Estimates from a network trained on simulations for known or invented materials (not first-principles results).

Calculations on a Cd monovacancy in BaCdO$_{2}$ [Pmn2$_{1}$, orthorhombic] (in the growth that favours it most) with ML-r²SCAN+rVV10 with HSE06 band edges (remark: further charges may be stable) yield a formation energy for E$_{F}$ in the middle of the band gap of 2.23 eV. Calculations on BrS$_{2}$ [P-3m1, trigonal] with ML-GW (G0W0@r²SCAN) yield an estimated band-gap energy of 1.97 eV.